All results below come from a machine-learned surrogate that estimates what the named method would give; none is a calculation or measurement. Some random noise has been added.

In estimated HSE06, the defect-pair binding energy associated with SiGe, ordered as zinc blende (the real alloy is random) containing one Br atom in place of a host Si atom and one Ga atom in place of a host Ge atom as nearest neighbours (remark: all defects neutral) is 1.7 eV.
Turning to a complex of one vacancy and three Sb and one Ge on adjoining lattice sites in silicon, the estimated HSE06 total binding energy (energy released on assembling the neutral cluster from isolated neutral defects) amounts to 5.7 eV.
If estimated r2SCAN is used for an overlayer of Pb(001) on C40-type TaSi2(11-21) with 13.0 atoms/nm² of Cl at the buried interface (remark: not checked against measurements), the resulting work of separation after relaxation is about 0.7 J/m².
The estimated r2SCAN prediction for the interface segregation energy (referenced to the dopant inside the semiconductor, negative if the best interface site attracts it) of an interface between amorphous SiO2 and Ge(001) containing substitutional Al (remark: an idealized interface; a learned potential made the glass) is -2.5 eV.
The estimated r2SCAN result for the interfacial work of separation of a layer of Ag(111) on a substrate of ruthenium diboride-type OsB2(210) with 0.22 ML of B sandwiched between them (remark: not checked against measurements) is about 1.8 J/m2.
Evaluating the relaxed film-substrate work of separation for an overlayer of Rh(001) on SiC(10-10) (4H structure) with N at 2/3 monolayer coverage at the buried interface (remark: this method failed its lab check) with estimated r2SCAN+rVV10 gives 3.18 J/m2.
We consider silicon containing Nb on the Si sublattice and Al on the Si sublattice as nearest neighbours, for which the estimated HSE06 defect-pair binding energy (all species neutral, positive for attraction) is about 1.1 eV.
In the case of a pair of adjacent defects in hexagonal La2O3 comprising one N atom in place of a host O atom and an interstitial Ti atom, the neutral binding energy (referenced to the two isolated neutral defects, positive if pairing is favoured) from estimated HSE06 is about 4.64 eV.
Property: relaxed separation work (lower of the values for leaving the impurity on the film or on the substrate); system: a film of CoAl(110) on TiSi2(001) (C54 structure) with C at 1/4 monolayer coverage at the interface (remark: this method has passed no lab check, and failed one on pairs that react); estimated r2SCAN+rVV10 value: about 3.1 J/m².
Here the association energy (energy released on pairing, with all species neutral) for an extra Ag atom between lattice sites in the first coordination shell of Mo at an interstitial site in Si is given by estimated HSE06 as 0.41 eV.
Our estimated r2SCAN estimate of the segregation energy for interstitial Au at the interface of Ge(110) with an overlayer of Ti5Si3 (Mn5Si3 type) (remark: an idealized interface) is -2.99 eV.
For Ni at an interstitial site at the junction of PtGe2 and Ge(111) (remark: an idealized interface), the minimum segregation energy (interface minus semiconductor interior, at the most favourable site) at the estimated r2SCAN level of theory is about -1.5 eV.
We report the estimated r2SCAN interface segregation energy (lowest-energy interface site minus semiconductor bulk site) for Mn at an interstitial site at the junction of TaRh3 and SiGe(001) (remark: an idealized interface) as -1.8 eV.
In this work, the interfacial segregation energy (energy at the preferred interface site, taking the semiconductor interior as zero) for interstitial Sc at the plane of contact between VGe2 (CrSi2 type) and Si(001) (remark: an idealized interface) at the estimated r2SCAN level is -2.77 eV.
With exchange and correlation described by estimated HSE06, the defect-defect binding energy for Ru at a site normally held by Ga and an extra Mo atom between lattice sites side by side in GaAs (remark: all defects neutral) is about 1.5 eV.
